Estimates, from a fitted model

# ML-estimated band-gap energy [eV]
Cu<sub>1.6</sub>Bi<sub>0.4</sub>O: 1.3
Sb<sub>4</sub>FI<sub>3</sub>O<sub>4</sub>: 2.3
AgBO2 (space group R-3m): 3.1
In0.5Rh0.5Bi2S4Cl (space group C2/m): 1.0
ZnSb<sub>3</sub> (space group P-1): 0.50
ZnCa<sub>2</sub>TeO<sub>6</sub> (space group Fm-3m): 4.3
Y<sub>2</sub>TeS<sub>6</sub>: 1.9
ZnRuO4: 0.46
MgAgCl<sub>3</sub> (space group Pm-3m): 4.9
FeI<sub>2</sub>O<sub>6</sub>: 2.3
CK<sub>4</sub>: 2.0
Tl<sub>4</sub>Ta<sub>2</sub>O<sub>11</sub>: 2.4
Mo<sub>2</sub>Bi<sub>2</sub>InSe<sub>8</sub>Cl<sub>25</sub>: 1.9
Ge<sub>0.5</sub>Sn<sub>0.5</sub>O<sub>2</sub>: 4.0
K<sub>2</sub>TiCu<sub>1.92</sub>Ag<sub>0.08</sub>S<sub>4</sub>: 2.1
TlN0.6As0.4: 0.67
Al0.06In0.94P: 1.5
SmLiTe<sub>2</sub>: 1.6
In0.48Ga0.52As (space group F-43m): 0.77
K<sub>1.9</sub>Cs<sub>0.1</sub>Se: 2.0
Ag<sub>4</sub>GdPI<sub>4</sub>O<sub>16</sub>: 3.0
Cu<sub>3</sub>CoGeTe<sub>4</sub>Se: 0.53
Ge<sub>3</sub>Bi<sub>1.3</sub>Ga<sub>0.7</sub>O<sub>9</sub>: 3.9
SnHgSrSe<sub>4</sub> (space group Ama2): 2.1